Calculated results with some random noise added

According to approximate HSE06, a complex of substitutional C on the Si site and Al on the Si sublattice at nearest-neighbour separation in 3C-SiC has a +1/0 ionization level above the VBM of 0.29 eV.
According to approximate HSE06, the F_i-H_i complex in monoclinic HfO2 (remark: F_i–H_i can rearrange into a lower defect; F_i(+1) can rearrange into a lower defect; F_i can rearrange into a lower defect) has a binding energy with the Fermi level at the host's own trapped hole's level of -0.13 eV.
According to approximate HSE06, a complex of Cl in place of one O atom and a N atom occupying an O site in sapphire (Al2O3) has a binding energy associated with Cl_O(+1) + N_O(+1) → Cl_O–N_O(+2) of 0.19 eV.
According to approximate HSE06, In on the Ga site next to a missing Ga atom in β-Ga2O3 (remark: In_Ga–v_Ga(-3) may not be converged; In_Ga–v_Ga can rearrange into a lower defect) has a transition level below conduction band (-2/-3) of 1.75 eV.